Surrogate-model predictions

According to ML-predicted r2SCAN, vacancy-mediated vanadium diffusion on the Co sublattice in hcp Co (P6$_{3}$/mmc, hexagonal) has a migration barrier of 0.81 eV.
According to surrogate HSE06, Hf-site Sn neighboring Hf-site Ta (SnHf–TaHf) in polar orthorhombic HfO$_{2}$ (Pca2$_{1}$, orthorhombic) (remark: shallow levels aren't counted) has a transition level (-4/-5) above E$_{v}$ of 5.55 eV.
At the ML-predicted HSE06 level, Hf-site Mo neighboring Hf-site Sn (MoHf–SnHf) in hafnon (HfSiO$_{4}$) (remark: shallow levels aren't counted) shows an acceptor level (0/-1) below E$_{c}$ of 2.23 eV.
According to ML-r2SCAN, vacancy-mediated C diffusion on the O sublattice in hexagonal La$_{2}$O$_{3}$ (P-3m1, trigonal) (2- charge state) has a migration barrier of 2.18 eV.
According to ML-r2SCAN, migration of the Br interstitial in cuprite Cu$_{2}$O (Pn-3m, cubic) (1- charge state) has a migration barrier of 0.53 eV.
According to ML-r2SCAN, migration of the Ca interstitial in 4H-SiC (P6$_{3}$mc, hexagonal) (2+ charge state) has a migration barrier of 2.22 eV.
According to surrogate HSE06, Hf on Zr's site next to W on Zr's site in monoclinic ZrO2 (P21/c) has a binding energy of the complex (Hf$_{\mathrm{Zr}}^{×}$ + W$_{\mathrm{Zr}}$′ → (Hf$_{\mathrm{Zr}}$–W$_{\mathrm{Zr}}$)′, energy released on pairing) of -0.02 eV.
According to estimated HSE06, Si-site Be neighboring Si-site Zr (BeSi–ZrSi) in α-quartz SiO$_{2}$ (remark: shallow levels aren't counted) has an acceptor level (0/-1) above E$_{v}$ of 2.66 eV.
According to ML-predicted HSE06, In-site Hf neighboring Ga-site Ti (HfIn–TiGa) in CuAu-I ordered InGaAs$_{2}$ (P-4m2, tetragonal) (an ordered alloy) has a binding energy of the complex (Fermi level in the middle of the gap, energy released on pairing) of -0.25 eV.
According to ML-predicted r2SCAN, vacancy-mediated Ti diffusion on the Al sublattice in fcc Al (Fm-3m, cubic) has a migration barrier of 1.57 eV.
According to ML-HSE06, Ge on a lattice site neighboring Na at an interstitial site (Ge$_{\mathrm{C}}$–Na$_{\mathrm{i}}$) in C (Fd-3m, cubic) has a binding energy of the complex (neutral defects, energy released on pairing) of -0.12 eV.
According to estimated HSE06, Cd on Ga's site next to interstitial C in wurtzite GaN (P63mc) has a binding energy of the complex (Cd$_{\mathrm{Ga}}$′ + C$_{\mathrm{i}}^{••}$ → (Cd$_{\mathrm{Ga}}$–C$_{\mathrm{i}}$)$^{•}$, energy released on pairing) of 1.58 eV.
According to ML-estimated HSE06, N at an interstitial site neighboring Na at an interstitial site (N$_{\mathrm{i}}$–Na$_{\mathrm{i}}$) in diamond cubic Si (Fd-3m, cubic) has a binding energy of the complex (Fermi level at the conduction band minimum, energy released on pairing) of 1.2 eV.
At the estimated HSE06 level, Y-site W neighboring Y-site Zn (WY–ZnY) in cubic Y$_{2}$O$_{3}$ shows a binding energy of the complex (W$_{\mathrm{Y}}^{•••}$ + Zn$_{\mathrm{Y}}^{×}$ → (W$_{\mathrm{Y}}$–Zn$_{\mathrm{Y}}$)$^{•••}$, energy released on pairing) of 0.64 eV.
At the ML-predicted HSE06 level, Ga-site Mo neighboring interstitial Ga (Mo$_{\mathrm{Ga}}$–Ga$_{\mathrm{i}}$) in monoclinic Ga$_{2}$O$_{3}$ shows a binding energy of the complex (neutral defects, energy released on pairing) of 0.76 eV.
According to ML-estimated r2SCAN, vacancy-mediated Ta diffusion on the Ca sublattice in fluorite-type CaF$_{2}$ (Fm-3m, cubic) (neutral charge state) has a migration barrier of 2.83 eV.